Approximate values: calculated results with some random noise added.

Our approximate r2SCAN estimate of the unrelaxed work of separation for Re₃Mn deposited on ZrO₂ (remark: a learned potential made the glass) is 2.78 J/m².
For monolayer WSi2N4 on Pt3Sn(111), we find the approximate r2SCAN+rVV10 unrelaxed work of separation to be about 0.73 J/m².
System: an Os(0001) contact to ML Bi₂Se₃ (remark: the sheet didn't stay whole); functional: approximate r2SCAN+rVV10; unrelaxed work of separation: 4.02 J/m².
Checked the approximate r2SCAN+rVV10 unrelaxed work of separation for a Sc(0001) contact to ML SnS (remark: the sheet didn't stay whole) and got 5.31 J/m².
Our approximate r2SCAN+rVV10 estimate of the unrelaxed work of separation for a TiSe₂ contact to ML WS₂ is about 0.73 J/m².
With the approximate r2SCAN+rVV10 functional, the unrelaxed work of separation for a Sc(0001) contact to ML ZrS₂ (remark: the sheet didn't stay whole) works out to about 3.7 J/m².
If you need the unrelaxed work of separation for W₃Zr deposited on SiO₂ (remark: a learned potential made the glass), approximate r2SCAN gives 2.23 J/m².
Turning to Ni3Co on amorphous ZrO2 (remark: a learned potential made the glass), the approximate r2SCAN unrelaxed work of separation amounts to about 2.14 J/m².
Approximate r2SCAN unrelaxed work of separation for largely disordered La₃Mo deposited on HfSiO₄, interfacial oxygen 2 nm⁻² (remark: a learned potential made the glass): 2.44 J/m².
Property: unrelaxed work of separation; system: NbV on amorphous Al2O3 (remark: a learned potential made the glass); approximate r2SCAN value: about 2.95 J/m².
The predicted unrelaxed work of separation for crystalline NbWC₂ deposited on HfO₂, interfacial oxygen 7 nm⁻² (remark: a learned potential made the glass), using approximate r2SCAN, is about 2.66 J/m².
The short answer is that the approximate r2SCAN+rVV10 unrelaxed work of separation for monolayer BiOI on Ta(100) (remark: the sheet didn't stay whole) is 1.60 J/m².
Within the approximate r2SCAN+rVV10 approximation, the unrelaxed work of separation for a HfTe₂ contact to ML SnS₂ takes the value about 0.34 J/m².
Approximate r2SCAN puts the unrelaxed work of separation for crystalline MoAlN₂ deposited on HfO₂, interfacial oxygen 7 nm⁻² (remark: a learned potential made the glass) at 2.68 J/m².
If you need the unrelaxed work of separation for crystalline Mo3WC4 on amorphous Al2O3 with 2 O/nm² between them (remark: a learned potential made the glass), approximate r2SCAN gives about 1.51 J/m².
[approximate r2SCAN] The unrelaxed work of separation for crystalline Re₃W deposited on ZrO₂ (remark: a learned potential made the glass) is about 2.65 J/m².
